compound, space group, functional, cohesive energy with spin-orbit coupling [eV/atom]
orthorhombic CdH₂SeCl₂, "Cmc2₁, no. 36", ML-r2SCAN+rVV10, 2.56